Estimates for ideal, clean interfaces

{"formula": "P2₁2₁2 Pd₇Se₄(110)/P6₃/mmc Ti₂InN(0001) stack", "xc": "ML-estimated r²SCAN+rVV10", "work of separation W_sep [J m⁻²]": 4.3}